Ta(110)/CuGaSe₂(110) Schottky contact by ML-r2SCAN+rVV10 with HSE06 band edges (remark: this method failed a lab check) -> Schottky barrier to the conduction band 0.17 eV